| crystal | space group | theory | remark | highest optical phonon frequency at Γ [cm⁻¹] |
|---|---|---|---|---|
| gallium(III) phosphite | P6_3/m | ML-DFT (r2SCAN) | without LO-TO splitting | 2538 |
| niobium(V) oxynitride | C2/m | ML-DFT (r2SCAN) | without LO-TO splitting | 930 |